cadmium hexacyanoruthenate(II) in #162
functional: ML-PBEsol+U
remark: without LO-TO splitting
top zone-centre optical mode: 2130 cm⁻¹

a-Nd2O3/Si gate stack
functional: ML-r2SCAN with hybrid band edges
remark: a learned potential made the glass; this method failed a lab check; 4f levels left out
electron injection barrier: 1.56 eV

crystalline SnBiC2–a-Al2O3 interface
functional: ML-r²SCAN
remark: a learned potential made the glass; this method failed a lab check
effective work function: 4.18 eV

potassium molybdenum oxide (K3MoO5) in #14
functional: ML-HSE
predicted energy band gap: 3.84 eV